Estimates only: a machine-learned model predicted what each named method would give, and no value below is a calculation or measurement. Some random noise has been added.

For a cluster of three Se and one Al substituted next to a vacancy in Ge (Fd-3m), the vacancy-dopant cluster binding energy (amount by which the neutral cluster lies below all its isolated neutral parts) at the estimated HSE06 level of theory is about 6.6 eV.
For a dopant-vacancy complex of composition Mg2Bi2V in Ge, the total neutral-cluster binding energy expected from estimated HSE06 is about 5.99 eV.
In the case of the first-neighbour pair formed by one Cu atom in place of a host Si atom and a single F interstitial in SiGe, ordered as zinc blende (the real alloy is random), the binding energy (cost of moving the two defects far apart, all species neutral) from estimated HSE06 is 1.1 eV.
With estimated HSE06, the binding energy for Si (Fd-3m) with F on the Si sublattice sitting right next to one Y atom in place of a host Si atom (remark: all defects neutral) is 4.0 eV.
Checked the estimated HSE06 total binding energy (neutral cluster relative to all its separate neutral parts, positive if bound) for the BAsV complex in germanium and got 1.5 eV.
When the 1NN complex of one Ti atom in place of a host Ge atom with Sr substituting for Ge in Ge is treated with estimated HSE06, the neutral-pair binding energy (positive when the pair is more stable than its separate neutral parts) is 1.99 eV.
